# Machine-learning estimates for materials that may not exist (not calculations)

According to ML-r²SCAN and r²SCAN+rVV10, C11H15N5O6 [P21] has a static relative permittivity of 4.1. According to ML-r2SCAN, neutral Va_S in Be3Al2SiS8 [P-4] (S-rich conditions) has an energy of formation of 3.4 eV. According to ML-r²SCAN+rVV10, Y3Zr6N11 [P4bm] has a formation energy from the elements of -1.9 eV per atom. According to ML-r2SCAN, a neutral Bi vacancy in Y5AgNiBi [Fmmm] (Bi-rich) has an energy of formation of 3.6 eV. At the ML-r2SCAN level, amorphous Si55La38Sr7 oxynitride with 34% N (remark: a learned potential made the glass) shows a ΔEf of -2.6 eV per atom. According to ML-HSE06 with spin–orbit coupling, GaAs0.5P0.5/In0.3125Ga0.6875As0.9375P0.0625 on Si0.71875Ge0.28125(001) (remark: this method failed a lab check) has a barrier height for holes going from the first layer to the second layer of -0.4 eV. According to an ML model of a dielectric-dependent hybrid with spin–orbit coupling, the β-Al0.75In0.5Ga0.75O3/β-Al0.25In0.25Ga1.5O3 heterojunction, (010) orientation, at the in-plane lattice constant of β-Al0.75Ga1.25O3 (remark: this method failed a lab check) has a barrier height for electrons going from the first layer to the second layer of 0.1 eV. At the ML-r²SCAN+D3 level, amorphous Te9As91 (remark: a learned potential made the glass) shows a ΔEf of 0.1 eV per atom. According to ML-r²SCAN+rVV10, LiF(100)/InPO4(001) (remark: this method failed a lab check) has an ideal work of separation (W_sep) of 0.8 J m⁻². According to ML-r²SCAN+rVV10, glassy (La2O3)0.396(Ta2O5)0.27(Nb2O5)0.135(TiO2)0.198 (remark: a learned potential made the glass) has an E of 85 GPa. At the ML-r2SCAN level, neutral Va_O in Bi2HgO4 [C2/c] (O-rich conditions) shows an energy of formation of 2.4 eV. At the ML-r²SCAN+rVV10 with HSE06 band edges level, a V3B2(100) contact to GaAs(111)A, fit 2 (remark: this method failed a lab check) shows an electron barrier height of 0.6 eV.